Approximate values from a learned model for known or invented materials

| compound | symmetry | functional | σ_abs/V for a small spherical nanoparticle in water at λ = 700–1350 nm [μm²/μm³] |
|---|---|---|---|
| gold tantalum telluride AuTa₂Te₄ | C2/m | ML-DFT-r2SCAN | 6.49 |
| titanium tantalum boride TiTaB₄ | P6/mmm | ML-DFT-r2SCAN | 4.83 |
| MoPa₂Pt intermetallic | P4mm | ML-DFT-r2SCAN | 3.57 |
| Nb4Ge4IrPt7 | Pnma | ML-DFT-r2SCAN | 3.65 |
| Ge1 Si2 Sr6 | P6̄2m | ML-DFT-r2SCAN | 2.61 |
| Y5Zn4Ga | P4/mmm | ML-DFT-r2SCAN | 5.01 |
| erbium zinc nitride Er₄ZnN₃ | P6₃/mmc | ML-DFT-r2SCAN | 10.8 |
| MgIr₂ intermetallic | Fd3̄m | ML-DFT-r2SCAN | 3.19 |